ML estimates (not simulated directly)

monoclinic Ba1 Ca2 F16 La2 Li2 (C2/c) by ML-r²SCAN => vibrational Helmholtz free energy at 200 K 27 meV per atom
tetragonal Ca1 La2 Mg1 N1 (P4/mmm) by ML-r²SCAN => vibrational Helmholtz free energy at 200 K 3 meV per atom
orthorhombic Hf1 Mn1 Ni1 (Pnma) by ML-r²SCAN => vibrational Helmholtz free energy at 200 K 8 meV per atom
triclinic Ba7 O29 P1 Sb9 Zn1 (P-1) by ML-r²SCAN => vibrational Helmholtz free energy at 200 K 49 meV per atom